These calculated values have been blurred a little, so none is exact

compound & system & method & remark & charge transition level (+2/+1) below the conduction band minimum [eV] \\
\hline
Hf0.5Zr0.5O2 in hafnia's polar orthorhombic form, with Hf and Zr in alternate (001) planes & La_Zr-Sc_Hf pair & approximate HSE06 & the host may rearrange around La_Zr–Sc_Hf(+2); the host may rearrange around La_Zr–Sc_Hf(+1) & 5.1 \\